Estimated by a model fitted to DFT

Crystal, Symmetry, Case, Theory, Remark, Result
θ-Al2O3, -, C_O-Cl_i pair, ML-HSE06, shallow levels aren't counted, location of ε(+3/+2) above the valence band edge 1.88 eV
wurtzite AlN, -, complex of the N vacancy and a vacancy on the N site, surrogate HSE06, shallow levels aren't counted, transition level above valence band (-1/-2) 5.06 eV
zinc-blende GaP, F-43m, 1NN complex of Cl occupying one P site with a single Ni interstitial, ML-estimated HSE06, shallow levels aren't counted, ε(+1/0) above the valence band maximum 1.49 eV
fluorite CeO2, -, iodine atom occupying an oxygen site beside gallium on the cerium site, estimated HSE06, shallow levels aren't counted, thermodynamic +6/+4 level above the valence band 0.29 eV
α-quartz GeO2, -, complex of As substituting for Ge and interstitial Co, ML-HSE06, shallow levels aren't counted, +3/+2 ionization level above the VBM 1.53 eV
wurtzite GaN, -, Hf_Ga-O_N pair, ML-estimated HSE06, shallow levels aren't counted, transition level above valence band (+2/0) 3.06 eV
monoclinic HfO2, P21/c, Be on Hf's site next to interstitial N, ML-predicted HSE06, shallow levels aren't counted, (+3/+1) level measured from the valence band maximum 0.94 eV
HfZrO4, Pc, "single O vacancy paired with one Re atom in place of a host Hf atom at nearest-neighbour distance, an ordered alloy", ML-HSE06, shallow levels aren't counted, transition level above valence band (0/-1) 4.33 eV
α-quartz SiO2, P3221, Ag on Si's site next to Hf on Si's site, ML-HSE06, shallow levels aren't counted, thermodynamic charge transition level (0/-1) from the valence band 1.67 eV
silicon, -, nearest-neighbor pair of a Ni_i interstitial and a Cr interstitial, ML-HSE06, shallow levels aren't counted, +1/0 ionization level above the VBM 1.06 eV
cassiterite (SnO2), -, "substitutional Sb on the Sn sublattice paired with an extra, interstitial Cl atom", surrogate HSE06, shallow levels aren't counted, ε(+2/+1) above the valence band maximum 2.83 eV
anatase TiO2, I41/amd, nearest-neighbor pair of an Y_Ti substitution and phosphorus at an oxygen site, estimated HSE06, shallow levels aren't counted, ε(+2/+1) referenced to the valence band edge 2.8 eV